Surrogate-model predictions

surrogate r²SCAN run on SiC [F-43m], Re migration by the vacancy mechanism, 3C, on Si's site, paired with a vacancy of Si, charge -1 finished: migration barrier = 4.32 eV
ML-predicted r²SCAN run on yttrium oxide fluoride (YOF) [R-3m], interstitial hafnium diffusion, rhombohedral, doubly positive finished: migration barrier = 2.02 eV